1. La5CuTi3O15 (P3c1): ML-PBEsol+U static k value 64.4
2. ordered CaHf0.75Ti0.25O3 (#148): ML-r²SCAN+U and HSE06 static k value 22.7